These calculated values have been blurred a little, so none is exact

When C on O's site next to In on Hf's site in monoclinic HfO2 (space group P21/c) is calculated with approximate HSE06 (remark: the host may rearrange around C_O–In_Hf(+2)), the binding energy (C(O)••• + In(Hf)′ ⇌ (C(O)-In(Hf))••, isolated defects minus complex) is 1.09 eV.